Estimates, from a fitted model

ML-estimated room-temperature thermal conductivity [W m⁻¹ K⁻¹]
NaLu(CrO4)2 3.56
In8SbAs7 8.3
Ag3SiP7 1.60
MgSiN2Yb0.0198Ho0.0002O0.03 19.1
Gd5Mo3 6.0
V4SiTe4 1.78
K2Ag2S4Sn 0.61
Cs3KCa4F12 1.65
Cd0.96Be0.04Te 2.80
CsIr6S8Br3 3.13
ZrCoSi 8.1
GeSbP 9.7
lithium chlorate 1.71
Y5Si1.2Ge1.8 1.80
K2Ba3C3S9F2 0.92
S0.3Se0.7 (P6_3/mmc) 1.44
Mg0.8Tm0.001Mo1.199O4 3.99
YIrS 9.1
BeAl1.99Cr0.01O4 (Pnma) 30.3
La3ErAs4 1.89
RbLaTi2O6 2.10
GdTlS2 1.16
TePO4F 1.94
MgNi1.95Rh0.05Sb 32.9